# Neural-network predictions (not first-principles results)

BO24Zr11 (space group P1) / ML-r²SCAN+U and HSE06 / electronic contribution to the dielectric constant 4.8
B8BrIr7Pt (001) (space group Pmmn) / ML-RPBE / energy of sulfur adsorption with the revised Perdew–Burke–Ernzerhof (RPBE) functional -0.1 eV
Ga on O-terminated diamond(001) / ML-r2SCAN / interface energy -2.7 J m⁻²
La2Ni3–Si (100) interface / ML-r²SCAN with HSE06 band edges (remark: this method failed a lab check) / electron injection barrier 0.3 eV
interface of AgSbO3 with LaAl0.25Sc0.75O3 grown on KSbO3(001) / an ML model of a dielectric-dependent hybrid + SOC (remark: this method failed a lab check) / conduction band offset ΔE_c (positive if lower in AgSbO3) 3.9 eV
MgNi12Si3 (space group P-6m2) / ML-r2SCAN / shear modulus 88 GPa
ZrIr2–diamond (110) interface / ML-r²SCAN with HSE06 band edges (remark: this method failed a lab check) / electron injection barrier 4.2 eV
GaSb/GaAs0.4375P0.5625 on Ge(110) / ML-HSE06 + SOC (remark: this method failed a lab check) / valence band offset ΔE_v (positive if lower in GaAs0.4375P0.5625) 1.4 eV
calcium zinc oxide (CaZnO2) (space group Pna21), (010) slab / ML-r2SCAN / γ_surf 0.9 J m⁻²
intermetallic Li2RhBi (110) (space group F-43m) / ML-r²SCAN+rVV10 / E_vac − E_F 3.9 eV
radium chromium iron phosphide (RaCrFeP2) (space group P-31m) / ML-HSE06 / estimated band gap 0.0 eV
In0.1875Ga0.8125As/Hg0.125Mg0.875S on GaAs(001) / ML-HSE06 + SOC (remark: this method failed a lab check) / conduction band offset ΔE_c (positive if lower in In0.1875Ga0.8125As) 0.3 eV
Al (space group P63/mmc), dilute Co solute / ML-r2SCAN / solution energy E_sol (elemental solute reference) -0.6 eV
C11H12N4S (space group P1) / ML-r²SCAN+rVV10 / hole effective mass 8 mₑ
wurtzite-stannite Ag2GeS4Zn / ML-r2SCAN / direction-averaged phonon thermal conductivity of the isotopically pure crystal at 300 K from the Boltzmann transport equation with r2SCAN 1.2 W/mK
I-42d ZnSnAs2 (101) with a Pm-3m ZrIr3 (100) overlayer / ML-r²SCAN+rVV10 (remark: this method failed a lab check) / interface separation energy 3.1 J m⁻²